Surrogate-model predictions (not simulated directly)

When the (001) surface of Cu2S3 (Fdd2) is calculated with ML-r2SCAN, the specific surface energy is 0.23 J m-2.